Estimated by a model fitted to DFT

estimated r2SCAN+rVV10 run on film of Ni₃S₂(011̄2) on ScAl₃(110) finished: work of separation = 3.47 J/m²
estimated r2SCAN+rVV10 run on film of Rh(111) on TiRu(100) finished: work of separation = 5.71 J/m²
estimated r2SCAN+rVV10 run on Cmcm BaPd(010) on P21/c Ba2Bi2O5(100) (remark: this method failed a lab check: work of separation) finished: work of separation = 0.68 J/m²
estimated r2SCAN+rVV10 run on film of ErMg(110) on MgH₂(110) (remark: this method failed a lab check: work of separation) finished: work of separation = 1.45 J/m²
estimated r2SCAN+rVV10 run on C2/m TaSb2(10-1) on Pbcn Mo2C(010) finished: work of separation = 2.36 J/m²
estimated r2SCAN+rVV10 run on film of Nb(111) on ThO₂(111) (remark: this method failed a lab check: work of separation) finished: work of separation = 1.73 J/m²
estimated r2SCAN+rVV10 run on film of Ag₂F(011̄1) on CdGeAs₂(101) (remark: this method failed a lab check: work of separation) finished: work of separation = 0.81 J/m²
estimated r2SCAN+rVV10 run on film of PbBrF(001) on Ga₄GeO₈(201̄) finished: work of separation = 0.39 J/m²
estimated r2SCAN+rVV10 run on film of Co₂MnAl(111) on Pd₂Ge(101̄0) finished: work of separation = 3.93 J/m²
estimated r2SCAN+rVV10 run on Ca(111) in contact with NaF(110) (remark: this method failed a lab check: a work of adhesion's change between two substrates) finished: work of separation = 0.73 J/m²
estimated r2SCAN+rVV10 run on film of Pd₂B(010) on Cr₂AlC(101̄0) finished: work of separation = 2.39 J/m²
estimated r2SCAN+rVV10 run on film of BaSrTi₂O₆(110) [perovskite (100)] on GaP(110) finished: work of separation = 0.63 J/m²
estimated r2SCAN+rVV10 run on film of NbGa₃(001) on Ba₂ZnN₂(001) (remark: this method failed a lab check: work of separation) finished: work of separation = 1.01 J/m²
estimated r2SCAN+rVV10 run on F-43m CdS(111)B on Pnma BiF3(101) finished: work of separation = 0.61 J/m²
estimated r2SCAN+rVV10 run on film of VIr₃(100) on Ta₅N₆(0001) finished: work of separation = 3.5 J/m²
estimated r2SCAN+rVV10 run on film of cubic C(111) on hexagonal ZnS(0001)A finished: work of separation = 1.58 J/m²
estimated r2SCAN+rVV10 run on film of ZnGeP₂(100) on Ba₃P₂O₈(011̄5) finished: work of separation = 0.6 J/m²
estimated r2SCAN+rVV10 run on Al(111) on HfC(001) (rock salt structure) (remark: this method has passed no lab check, and failed one on pairs that react) finished: work of separation = 2.33 J/m²
estimated r2SCAN+rVV10 run on F-43m GaAs(110) on Fm-3m K2O(110) finished: work of separation = 0.86 J/m²
estimated r2SCAN+rVV10 run on film of Co₂MnAl(100) on Cu₂CdSnTe₄(001) (remark: this method failed a lab check: work of separation) finished: work of separation = 1.98 J/m²
estimated r2SCAN+rVV10 run on P6/mmm TaB2(10-12) on P63/mmc Ti2GaN(10-11) finished: work of separation = 3.09 J/m²
estimated r2SCAN+rVV10 run on Im-3m Li(111) on P63/mmc Na3P(10-10) (remark: this method failed a lab check: work of separation) finished: work of separation = 0.83 J/m²
estimated r2SCAN+rVV10 run on film of Pt₂B(0001) on ScB₁₂(110) finished: work of separation = 4.07 J/m²
estimated r2SCAN+rVV10 run on I4/mmm In(101) on R-3m Ba2NF(10-14) (remark: this method failed a lab check: work of separation) finished: work of separation = 1.04 J/m²